AgCu3Se3 (space group R-3) | ML-DFT-r2SCAN | hydrostatic bulk modulus: 60 GPa
TlS2AtO8 (space group P21) | ML-DFT-r2SCAN | highest polar longitudinal frequency: 1286 cm-1
KSeO2Br (space group Pmmn) | ML-r2SCAN+rVV10 shifted to the HSE06 gap | birefringence at long wavelengths: 0.57
Fe2PdPt9 (space group P4/mmm) | ML-DFT-r2SCAN | highest plasma frequency: 5.21 eV
La2Tl3Bi3 (space group Pmmm) | ML-r2SCAN+rVV10 | sunlight absorbed by an opaque piece: 30.0 %
SrMgSc2Cu2Se6 (space group P-1) | ML-r2SCAN shifted to the HSE06 gap | predicted onset above band gap: 0.509 eV
Nb2CoP (space group P21/m) | ML-DFT-r2SCAN | permittivity at 633 nm (ε2): 24.1
Ni2Sn (space group P4/nmm) | ML-DFT-r2SCAN | resistivity times mean free path: 14.6 ×10⁻¹⁶ Ω m²